{"compound": "BaMgAl2Te2Se3", "space_group": "No. 5", "method": "ML-DFT-r2SCAN", "ε_∞ (r2SCAN)": 5.4}
{"compound": "lutetium hafnium sulfide Lu2HfS5", "space_group": "No. 12", "method": "ML-r2SCAN and r2SCAN+rVV10", "optical permittivity ε_opt": 6.1}